| formula | space group | system | theory | remark | result |
|---|---|---|---|---|---|
| monoclinic LiSm2YTe5 | C2/m | - | ML-HSE06 | 4f levels left out | predicted band gap 1.16 eV |
| tetragonal TiInAs | P4/nmm | - | ML-r²SCAN+rVV10 | - | formation energy -0.58 eV per atom |
| RuZn3 on InP(110) | - | - | ML-r²SCAN | - | interface energy 0.83 J/m² |
| amorphous Se49Si28Sn16Ga7 oxide | - | - | ML-r²SCAN+rVV10 | a learned potential made the glass | density 3.97 g/cm³ |
| orthorhombic LaY2Al3Ga7Fe9 | Imma | neutral point defect V_{La}, μ_La at the La-rich limit | ML-r²SCAN | - | formation energy 3.53 eV |
| Mg2Ba2Te3Se | P-4m2 | - | ML-r²SCAN | - | bulk modulus 34.5 GPa |
| P6/mmm AlB2(0001) on R-3m Bi2Te3(0001) | - | - | ML-r²SCAN+rVV10 with HSE06 band edges | this method failed a lab check | electron barrier -0.45 eV |
| Im-3m Fe(100) on Pmn21 Cu2CdGeS4(010) | - | - | ML-r²SCAN+rVV10 with HSE06 band edges | this method failed a lab check | electron barrier 0.79 eV |